# Values estimated by a neural network for real and hypothetical materials

- AlHfRh₂ [Cmcm]: ML-DFT (r2SCAN) reflectance dip wavelength 466 nm